Crystal & Space group & System & Theory & Remark & Result \\
\hline
Ca$_2$BiNiO$_6$ & No. 11 & - & ML-r2SCAN+U & - & shear modulus 59 GPa \\
amorphous Ge47Sb15Si20Se18 & - & - & ML-r2SCAN with HSE06's shift & a learned potential made the glass; this method failed a lab check & predicted Tauc gap 0.54 eV \\
Ca$_5$S$_3$Se$_2$ & No. 159 & - & ML-r2SCAN+rVV10 & - & energy of formation -2.35 eV per atom \\
SrAgBi & No. 12 & - & ML-r2SCAN+rVV10 & - & energy of formation -0.66 eV per atom \\
CuBe$_3$ & No. 182 & - & ML-r2SCAN & - & shear modulus 109 GPa \\
Ga in Au at 750 K & - & - & ML-r2SCAN & - & free energy of segregation to grain boundaries -0.29 eV \\
cubic C (110)/BeTe (110) stack & - & - & ML-r2SCAN+rVV10 with HSE06 band edges & - & valence offset (film less substrate) -0.08 eV \\
InN (10$\bar{1}$0)/ZnO (0001)A interface & - & - & ML-r2SCAN+rVV10 & this method failed a lab check & work of separation 2.29 J/m² \\
Al2Ge4O11 & P-1 & neutral O vacancy, O-rich & ML-r2SCAN+rVV10 & - & defect formation energy 3.29 eV \\
ScZn12 on AlGaN2(10-10) & - & - & ML-r2SCAN & - & interface energy 1.10 J/m² \\
Ca$_2$MgNi$_4$As$_3$ & No. 115 & - & ML-r2SCAN & - & bulk modulus 101 GPa \\
Sn6Hg3Sb4S12 & R3 & Co on Sb's site & ML-r2SCAN with HSE06 band edges & further charges may be stable & transition level above valence band (0/-1) 0.60 eV \\
TiN (001)/MgTiO$_3$ (0001) (ilmenite type) stack & - & - & ML-r2SCAN+rVV10 with HSE06 band edges & - & electron barrier 0.73 eV \\
TiNb5 & Cmmm & (010) surface & ML-r2SCAN & - & surface energy 2.16 J/m² \\
CrOF & No. 55 & (010) surface plane & an ML model of the study of adsorption in HSE06+D4 (starting from r2SCAN's structures) & - & adsorption energy of N by HSE06+D4 1.80 eV \\
Ta$_2$RhIrSn$_2$ & No. 6 & Se$_{Ir}$ & ML-DD-RSH-CAM & further charges may be stable & transition level above valence band (+1/0) 1.33 eV \\